ML-DFT-r2SCAN gives Ba12MgAu5 in Immm a bulk elastic modulus of 15.9 GPa.
ML-DFT-HSE06 predicts that RbMgP3O9 in P-6c2 has an ε_∞ of 2.31.
ML-r²SCAN+rVV10 gives ThCa2(11-20) in P6/mmm a surface energy γ of 0.78 J/m2.
ML-r²SCAN+rVV10 with HSE06 band edges gives P2/c GdTaO4(010) on F-43m BN(100), fit 2 (remark: 4f levels left out) a valence-band edge of GdTaO4 above that of BN of -2.55 eV.
ML-DFT-r2SCAN gives a-SiO2/(Th,In)O_x/a-HfO2 (Th:In = 75:25 in the interlayer) (remark: a learned potential made the glass; this method failed a lab check; the HfO2 is largely crystalline) a V_t shift of -0.303 V.
ML-HSE06 + SOC predicts that the AlAs0.125P0.875/AlSb heterojunction, strained to Al0.25Ga0.75As (001) (remark: this method failed a lab check) has a valence-band edge of AlAs0.125P0.875 above that of AlSb of -1.52 eV.
ML-r²SCAN+rVV10 gives 1L PtSe2/WSi2(110) a W_ad (unrelaxed) of 1.24 J/m2.
ML-r²SCAN+rVV10 gives a two-layer GeNbS4 slab (remark: this method failed a lab check) a reversible work of separation per unit interface area of 0.310 J/m2.